# Properties predicted by machine learning for known or invented materials (not simulated directly)

an ML model of a dielectric-dependent hybrid + SOC run on Sr0.5Ca0.5SnO3/La0.5Y0.5Ga0.5Sc0.5O3 heterojunction, (001) orientation, at the in-plane lattice constant of PrScO3 (remark: this method failed a lab check) finished: hole barrier from the first layer into the second = -0.72 eV
ML-PBEsol run on BMnRh (P-62m, #189) finished: predicted band gap = 0.00 eV
ML-r²SCAN with HSE06 band edges run on ZrNi/AlN(0001) contact (remark: this method failed a lab check) finished: electron barrier = 2.77 eV
ML-r²SCAN+rVV10 run on Hf4N6Nd (Cmcm, #63) finished: formation energy = -1.98 eV/atom
ML-HSE06 run on Al2CoS5 (R-3c, #167) finished: predicted band gap = 0.00 eV
ML-r²SCAN+rVV10 run on LiNaSc2Te4 (Cccm, #66) finished: formation energy = -1.35 eV/atom
ML-r2SCAN run on amorphous Si64Y29Al7 oxynitride with 23% N (remark: a learned potential made the glass) finished: formation energy = -2.71 eV/atom
ML-r2SCAN run on K2LiO4P (Cmc21, #36) (remark: without LO-TO splitting) finished: highest zone-center phonon frequency = 1080 cm-1
ML-optB86b-vdW run on AlBa2Ca (R3m, #160) finished: formation energy = -0.07 eV/atom
ML-r2SCAN run on Au4CaMg2Na2Ni9 (Cm, #8) finished: plasma frequency = 3.33 eV
ML-HSE06 run on AgAs2Ga3Se2 (P-4m2, #115), In at the Ga position (In_Ga) (remark: further charges may be stable) finished: transition level above valence band (+1/0) = 0.01 eV
ML-r2SCAN run on AlHf4N3 (Pm-3m) finished: predicted band gap = 0.00 eV
ML-r²SCAN+rVV10 with HSE06 band edges run on R-3m NaScO2(0001) on I4/mmm Sr2TiO4(110) finished: valence offset (film less substrate) = 1.40 eV
ML-r2SCAN run on BiNZr3(221) surface (Pm-3m, #221) finished: surface energy = 1.00 J/m2
ML-r2SCAN run on Sn2Sb2Se5 (P-3m1) finished: plasma frequency = 0.91 eV
ML-r²SCAN+rVV10 run on CsAgPbS2 (C2/m) finished: mean electron effective mass = 0.47 m_e
ML-r²SCAN+rVV10 run on TlRhO2(OH)2 (Pm) finished: formation energy = -0.97 eV/atom
ML-r2SCAN run on amorphous Co–Al (87 at.% Co and 13 at.% Al) (remark: a learned potential made the glass) finished: formation energy = 0.01 eV/atom
ML-r²SCAN+rVV10 with HSE06 band edges run on Td-WTe2/HfS2 monolayer contact (remark: this method failed a lab check) finished: electron barrier = 0.24 eV
ML-r²SCAN+rVV10 run on bilayer TaAlS4 (remark: this method failed a lab check) finished: work of separation = 0.273 J/m²
ML-r2SCAN run on a-SiO2/a-HfO2 interface with Eu–Nb oxide interlayer (cation ratio 50:50) (remark: a learned potential made the glass; this method failed a lab check; the HfO2 is largely crystalline) finished: threshold shift = -0.236 V
ML-r2SCAN run on FeIn3Ti12Zr7(010) surface (Pc, #7) finished: work function = 3.97 eV
ML-r2SCAN run on Ca2CoV3 (R-3m, #166) finished: plasma frequency = 2.55 eV
ML-r²SCAN+rVV10 run on Zr(0001)/VH2(110) interface, coincidence cell 4 (remark: this method failed a lab check) finished: work of separation = 3.49 J/m²